Surrogate-model predictions

{"compound": "P4/nmm InBi (001)/Fd-3m LaRu2 (100) interface", "method": "ML-r²SCAN+rVV10", "work of separation [J/m²]": 1.85}
{"compound": "C2/m AlWO4 (20-1)/I-42d CuInS2 (101) interface", "method": "ML-r²SCAN+rVV10", "work of separation [J/m²]": 0.98}